Estimated by a model fitted to DFT

ordered Hf0.5Zr0.5O2 (Pc, monoclinic), defect pair of an O interstitial and a Mg atom occupying a Zr lattice site, ordered alloy phase
functional: surrogate HSE06
association energy ((Mg_{Zr}-O_{i})^{4-} from Mg_{Zr}^{2-} + O_{i}^{2-}, positive = bound): -0.12 eV

fluorite-type CaF2, diffusion of interstitial Bi, singly negative
functional: surrogate HSE06
migration barrier: 0.9 eV